Estimated by a model fitted to DFT

Within ML-estimated r2SCAN+rVV10, a film of SrNb4O6(001) [P4/mmm] on LiCl(100) [Fm-3m] (remark: this method failed a lab check: work of separation) is found to have a work of separation W_sep of 0.84 J/m².